At the ML-RPBE level, a (1 0 2)-oriented Ti15ZnIn2Ir12 surface [P4/mmm] shows a DFT-RPBE adsorption energy E_ads of O of -2.30 eV.